According to ML-r2SCAN+rVV10, I41/amd LuPO4(100) on Aem2 Bi2TeO5(100) has an interface dipole potential step ΔV of 1.24 eV.

At the ML-r2SCAN+rVV10 level, F-43m ZnS(110) on P42/mnm ZnF2(110) shows an interface dipole potential step ΔV of -0.37 eV.

At the ML-r2SCAN+rVV10 level, RbLaO2(0001) deposited on InN(10-10) shows an interface dipole potential step ΔV of -2.92 eV.

At the ML-r2SCAN+rVV10 level, I-42d SiO2(101) on P63mc InN(10-10) shows an interface dipole potential step ΔV of 2.84 eV.

At the ML-r2SCAN+rVV10 level, R-3c RhF3(11-20) on I4/mmm Ba4As2O(001) shows an interface dipole potential step ΔV of 3.74 eV.

At the ML-r2SCAN+rVV10 level, CaZnF4(001) deposited on RbDyO2(10-14) shows an interface dipole potential step ΔV of 2.04 eV.

At the ML-r2SCAN+rVV10 level, AlP(110) deposited on CdTe(100), lattice match 2 shows an interface dipole potential step ΔV of 0.14 eV.

According to ML-r2SCAN+rVV10, Sc2Si2O7(010) deposited on trigonal Pr2O3(0001) has an interface dipole potential step ΔV of -0.32 eV.